Tl2Ba3I8 [C2/m]; ML-r2SCAN+rVV10; me*: 0.79 m_0
BaCu2Se2 [P-3m1]; ML-r2SCAN+rVV10; me*: 0.201 m_0
Rb2Ag5P3O11 [I4/mmm]; ML-r²SCAN; me*: 0.53 m_0
Dy2O2(SO4) [C2/c]; ML-r²SCAN; me*: 1.10 m_0